Surrogate-model predictions

ML-r2SCAN+rVV10 gives P-6m2 MoP(0001) on P42/mnm MgH2(100) (remark: this method failed a lab check: work of separation) a work of separation per unit area of 2.32 J/m².

ML-r2SCAN+rVV10 gives the Ga (001)/Te (10-10) interface (remark: this method failed a lab check: work of separation) a work of separation per unit area of 0.47 J/m².